Surrogate-model predictions

{"compound": "monoclinic HfO2", "system": "1NN complex of one Ba atom in place of a host Hf atom with Li at a site normally held by Hf", "method": "estimated HSE06", "remark": "shallow levels aren't counted", "ε(-3/-5) − E_V [eV]": 2.83}
{"compound": "α-Al2O3", "system": "nearest-neighbor pair of Te in place of one O atom and La in place of one Al atom", "method": "ML-predicted HSE06", "binding energy of the complex formed via La_Al(+1) + Te_O(+2) → La_Al–Te_O(+3) [eV]": 1.56}
{"compound": "rock-salt MgO", "system": "substitutional Y on the Mg site as a nearest neighbour of one F atom in an interstitial position", "method": "surrogate HSE06", "energy gain upon Y_Mg(+1) + F_i(0) → Y_Mg–F_i(+1) [eV]": 0.32}
{"compound": "SiC", "space_group": "P63mc", "system": "vacancy-assisted Bi on C sites (with V_C) [-1], 4H", "method": "estimated r2SCAN", "migration barrier [eV]": 4.84}
{"compound": "In2O3", "space_group": "Ia-3", "system": "Ta migration by the interstitial mechanism, bixbyite, charge +4", "method": "estimated r2SCAN", "hopping barrier for long-range diffusion [eV]": 1.69}
{"compound": "C-type Y2O3", "system": "nearest-neighbour pair of P at a site normally held by O and the Be_Y substitutional defect", "method": "ML-HSE06", "binding energy (positive if they attract) (between neutral defects) [eV]": 3.37}
{"compound": "ZrN", "space_group": "Fm-3m", "system": "P migration by the vacancy mechanism, rock-salt, on N's site, paired with a vacancy of N", "method": "surrogate r2SCAN", "hopping barrier for long-range diffusion [eV]": 4.06}
{"compound": "tetragonal SrTiO3", "system": "C_Ti-Li_Ti complex", "method": "ML-estimated HSE06", "binding energy, neutral complex from neutral partners [eV]": 0.91}
{"compound": "rutile TiO2", "system": "nearest-neighbor pair of a Na interstitial and Mg substituting for Ti", "method": "surrogate HSE06", "remark": "shallow levels aren't counted", "ε(+1/-1) referenced to the valence band edge [eV]": 0.43}
{"compound": "beta-Ga2O3", "system": "Mo_Ga substitution paired with an extra, interstitial Mn atom", "method": "surrogate HSE06", "remark": "shallow levels aren't counted", "position of the +1/0 level above the VBM [eV]": 3.46}
{"compound": "quartz (SiO2)", "space_group": "P3221", "system": "vacancy of Si next to interstitial Be", "method": "ML-predicted HSE06", "remark": "shallow levels aren't counted", "energy of the -2/-3 transition above the valence band top [eV]": 7.24}
{"compound": "tungstenite (WS2)", "space_group": "P63/mmc", "system": "C_S-F_S pair", "method": "ML-predicted HSE06", "binding energy (positive if they attract) (C_S(-1) + F_S(0) → C_S–F_S(-1)) [eV]": 0.94}